crystal	symmetry	case	theory	result
AuCrTeS4	P1	calculated at 300 K	ML-DFT-r2SCAN	lattice thermal conductivity 3.3 W/(m K)
Ti3Fe3Ni6Pt	P4/mmm	-	ML-DFT-r2SCAN	permittivity at 633 nm (ε1) 3
CaAlON	Pca2_1	-	ML-DFT-r2SCAN	largest harvesting figure 15.0 GPa
Nb4VMoRu6	F-43m	-	ML-DFT-r2SCAN	interband ε2 (1.5 eV) 40
Ta2RuNi9	R-3m	-	ML-DFT-r2SCAN	lead of parallel spins over the best other order 0 meV per magnetic atom
La3RhSi2	P2/m	-	ML-DFT-r2SCAN	daylight through a 10 nm film 26 %
W5ZrRh4	P4/mmm	-	ML-DFT-r2SCAN	resistivity times mean free path 9 ×10⁻¹⁶ Ω m²
CaLaPdGe2	C2/m	-	ML-DFT-r2SCAN	lowest plasmon 13 eV